Q: What does ML-r2SCAN meta-GGA give for crystalline MoTc deposited on a-HfO2, with 2 O/nm² at the interface (remark: a learned potential made the glass)?
A: The unrelaxed W_ad is 2.69 J m⁻².

Task: estimate the ML-r2SCAN meta-GGA result for Sr3Mo on amorphous HfO2 (remark: a learned potential made the glass).
Answer: unrelaxed W_ad 2.67 J m⁻²